compound	space group	system	functional	remark	result
tetragonal Mn2O9Sb4Ta	P4/mmm	-	ML-r2SCAN	-	predicted VBM–CBM gap 0.00 eV
TiGeO4	I-4m2	-	ML-r2SCAN	-	ε_inf 4.86
Hf6As2Sn4N3	R3m	-	ML-r2SCAN	-	bulk modulus B 110 GPa
Rh4IrSi5	P4/mmm	-	ML-r2SCAN	-	Drude plasma energy ħΩ_p 5.11 eV
rhombohedral Be3Bi4O9(11-20) slab	R3	-	ML-r2SCAN	-	surface energy per unit area 0.52 J/m^2
tetragonal MgO4S	I4_1/amd	for T = 300 K	ML-r2SCAN	-	isotopically pure κph 6.3 W/m·K
Ca2SiO4(100)/MnF2(100) heterostructure	-	-	ML-r2SCAN+rVV10 with HSE06 band edges	-	valence band offset ΔEv (positive if lower in MnF2) -0.48 eV
cubic CdCl6K2Pb	Fm-3m	-	ML-r2SCAN+rVV10	-	electron effective mass m* 0.46 mₑ
bilayer RuBrCl5	-	-	ML-r2SCAN+rVV10	this method failed a lab check	energy per unit area required to separate the layers 0.211 J/m^2
monoclinic Br2O6Zn	P2_1	for T = 300 K	ML-r2SCAN	-	isotopically pure κph 1.40 W/m·K
Cs2Pd9Ni4Al2Te30	P-31m	-	ML-r2SCAN+rVV10	-	enthalpy of formation -0.38 eV atom⁻¹
Ba2CdO2F2	C2/m	(001) surface, from the bulk band edges	ML-HSE06	-	VBM depth below vacuum 5.42 eV